At the ML-r2SCANh level, Cs$_{2}$Hg$_{2}$O$_{8}$S$_{9}$Ta$_{2}$ (Fd$\bar{3}$m, No. 227) shows an electronic contribution to the dielectric constant of 3.8.

At the ML-r2SCAN+rVV10 level, a ZnF$_{2}$(100)/Ti$_{9}$Se$_{2}$(010) junction (remark: this method failed a lab check) shows an ideal work of separation of 2.4 J/m2.

According to ML-r2SCAN+rVV10, SrF$_{2}$(110) covered by Au(001) (remark: this method failed a lab check) has an ideal work of separation of 0.5 J/m2.

According to ML-r2SCAN+rVV10, Al$_{2}$CdS$_{5}$Sr (Pmm2, No. 25) (remark: without LO-TO splitting) has a highest Γ-point phonon frequency of 546 1/cm.

According to ML-r²SCAN, calcium carbonate (CaCO$_{3}$) (P2$_{1}$2$_{1}$2$_{1}$, No. 19) has a rigidity modulus of 32 GPa.

At the ML-r2SCAN, quasi-harmonic to first order level, C$_{3}$N$_{2}$Ti$_{5}$ (R$\bar{3}$m, No. 166) shows an α$_{V}$/3 at 300 K (r2SCAN) of 7 ×10⁻⁶ K⁻¹.

According to ML-r2SCAN+D4, Ge$_{2}$S$_{5}$Sb$_{2}$ (P$\bar{3}$m1, No. 164) has a formation energy of -0.2 eV atom⁻¹.

At the ML-r²SCAN level, the (10$\bar{2}$) face of Al$_{2}$B$_{2}$CoFeMn (P2/m, No. 10) shows a surface energy γ of 2.2 J/m2.

According to ML-r²SCAN, TaTlIn2Se4S (I212121) has a r2SCAN high-frequency relative permittivity of 7.8.

At the ML model of the study of adsorption in HSE06 (starting from r2SCAN+D4's structures) level, the (001) face of GaHfSi (Cmcm, No. 63) shows an adsorption energy E$_{ads}$ of CO calculated with the HSE06 hybrid functional of -1.6 eV.

According to ML-r2SCAN+rVV10, a neutral Pt vacancy in NiPt2Te2 (C2/c) (Pt-rich) has an E$_{form}$ of 0.7 eV.

At the ML-r2SCAN+U+rVV10 level, CrGa$_{2}$Te$_{4}$ (P$\bar{3}$m1, No. 164) shows a predicted electronic band gap of 0.0 eV.

At the ML-HSE06 with spin–orbit coupling level, the GaAs/AlAs$_{0.375}$P$_{0.625}$ heterojunction (substrate: AlP$_{0.8125}$Sb$_{0.1875}$(001)) (remark: this method failed a lab check) shows a conduction-band edge of AlAs$_{0.375}$P$_{0.625}$ above that of GaAs of -0.3 eV.

According to ML-r²SCAN, PtIn2 on AlN(000-1) has an interface energy of 2.2 J/m2.

According to ML-HSE06, the Sn$_{Zn}$ defect in zinc metastannate (ZnSnO$_{3}$) (R3c, No. 161) (remark: further charges may be stable) has a trap level E$_{t}$ − E$_{v}$ (+1/0) of 3.2 eV.

According to ML-r²SCAN, a neutral O vacancy in K3TaO4 (P-43n) (O-rich) has an E$_{form}$ of 5.8 eV.

At the ML-HSE06 with spin–orbit coupling level, the GaAs$_{0.4375}$P$_{0.5625}$/GaP heterojunction (substrate: In$_{0.5}$Ga$_{0.5}$P(001)) (remark: this method failed a lab check) shows a conduction-band edge of GaP above that of GaAs$_{0.4375}$P$_{0.5625}$ of -0.2 eV.

According to ML-r2SCAN+rVV10, HfC(001) covered by V(110) (remark: this method failed a lab check) has an ideal work of separation of 3.6 J/m2.

According to ML-r2SCAN+U+rVV10, Ni$_{2}$O$_{7}$TlY (Imma, No. 74) has a hole effective mass m$_{p}$* of 1.8 m0.

At the ML-r2SCAN+rVV10 with HSE06 band edges level, Fm-3m ZrC(100) on R-3m KYS2(10-14), fit 3 (remark: this method failed a lab check) shows a φ$_{Bn}$ of 1.3 eV.

According to ML-r²SCAN, Ca2IrSe3Sb4 (P1) has a plasma frequency ω$_{p}$ of 2.4 eV.

At the ML-G0W0 with spin-orbit coupling level, AsCd$_{2}$P$_{3}$Sn$_{2}$ (C2, No. 5) shows a predicted electronic band gap of 0.8 eV.

At the ML-r2SCAN+rVV10 level, a NbRu(111)/AgYTe$_{2}$(101) junction (remark: this method failed a lab check) shows an ideal work of separation of 2.4 J/m2.

According to ML-r²SCAN, Bi2InO5 (Pnma) has a formation energy of -1.3 eV atom⁻¹.

According to ML-r²SCAN, (SiO$_{2}$)$_{0.758}$(Al$_{2}$O$_{3}$)$_{0.211}$(B$_{2}$O$_{3}$)$_{0.031}$ glass (remark: a learned potential made the glass) has a DC dielectric constant of 4.8.

According to ML-r2SCAN+rVV10, C6H8AgIN2 (P-1) has an electron effective mass m* of 4 m0.

According to ML-r²SCAN, CaPt$_{2}$ZnZr (I$\bar{4}$m2, No. 119) has a plasma frequency ω$_{p}$ of 3.6 eV.

According to ML-r²SCAN, BiZr$_{7}$ (Fm$\bar{3}$m, No. 225) has a plasma frequency ω$_{p}$ of 4.0 eV.

According to ML-r²SCAN, the (021) surface of V2O5 (Cmcm) has an ionisation energy of 8.8 eV.

At the ML-r2SCAN+rVV10 level, bilayer InS (remark: this method failed a lab check) shows a W$_{sep}$ of 0.24 J/m2.

According to ML-r2SCAN+rVV10 with HSE06 band edges, S vacancy in MgCd3S4 (P-43m) (in the growth that favours it most) (remark: further charges may be stable) has a formation energy with the Fermi level at midgap of 1.5 eV.

At the ML-r2SCAN+rVV10 level, Mn3FeBi4 (P-3m1) shows a plasma frequency ω$_{p}$ of 4.3 eV.